Rough figures, taken from calculations and perturbed at random

| formula | space group | system | functional | remark | result |
|---|---|---|---|---|---|
| monoclinic HfO2 | - | interstitial Cr, q = +3, unpaired electrons: 3 | approximate HSE06 | - | migration energy (along [1 0 1]) 2.81 eV |
| InP | F-43m | interstitial Zr atom, q = +4, zinc-blende | approximate HSE06 | - | migration enthalpy (in all three dimensions) 2.08 eV |
| 4H-SiC | - | Cl atom occupying a C site paired with Si at a C site | approximate HSE06 | - | +1/0 ionization level above the VBM 2.56 eV |
| β-Si3N4 | - | C on N's site next to P on Si's site | approximate HSE06 | - | binding energy, neutral complex from neutral partners 4.21 eV |
| ZrSiO4 | - | +4 state of the interstitial Ti atom, zircon-type | approximate r2SCAN | In r2SCAN a form with the displaced host atom further from the guest, or the host further rearranged, lies up to 0.6 eV below the lowest compact form | rate-limiting migration barrier (along [0 0 1]) 0.6 eV |
| GaP | - | +1 state of interstitial In, zinc-blende | approximate r2SCAN | - | rate-limiting migration barrier (in all three dimensions) 0.53 eV |
| YOF | R-3m | migration of interstitial Ni, rhombohedral, charge 0 | approximate r2SCAN | - | long-range migration barrier (within the (0 0 1) plane) 0.72 eV |
| bixbyite In2O3 | Ia-3 | tin in place of one indium atom next to an extra, interstitial fluorine atom | approximate HSE06 | Sn_In–F_i(+1) is lower with its parts further apart; F_i(+1) can rearrange into a lower defect; F_i can rearrange into a lower defect | equilibrium binding energy at the host's own trapped hole's level -0.4 eV |
| diamond-cubic Ge | Fd-3m | nearest-neighbor pair of a vacancy on the Ge site and a Ge vacancy | approximate HSE06 | - | equilibrium binding energy at mid-gap 1.48 eV |
| La2O3 | P-3m1 | Cu migration by the interstitial mechanism, hexagonal, charge +1 | approximate r2SCAN | - | migration energy (within the (0 0 1) plane) 0.63 eV |
| bulk 2H-WSe2 | - | interstitially diffusing C in the 0 charge state | approximate HSE06 | - | migration barrier (within the (0 0 1) plane) 2.24 eV |
| sphalerite ZnTe | - | P_Te-V_Zn complex | approximate HSE06 | P_Te–v_Zn can rearrange into a lower defect | neutral complex dissociation energy 0.36 eV |